ML estimates for real and hypothetical materials (not first-principles results):

crystal; space group; theory; result
Ac₃Mn₈V₉B₄O₃₆; P3; ML-r²SCAN; Debye temperature 531 K
NiCu₂Zn₅ intermetallic; I4/mmm; ML-r²SCAN; Young's modulus 118 GPa